Values estimated by a neural network for real and hypothetical materials:

When Au1 Cu3 Si33 Sr2 (P3m1, #156) is calculated with ML-r²SCAN, the intrinsic resistivity at 300 K is 53 μΩ-cm.
We ran ML-PBEsol + spin-orbit coupling on BaRh2Ga intermetallic (R-3m, #166) and found that its intrinsic resistivity at 300 K is 36 μΩ-cm.
We ran ML-PBEsol on Y4BeB7 (P-6m2) and found that its intrinsic resistivity at 300 K is 24 μΩ-cm.
We ran ML-r²SCAN on SrCu intermetallic (Cmcm, #63) and found that its intrinsic resistivity at 300 K is 15 μΩ-cm.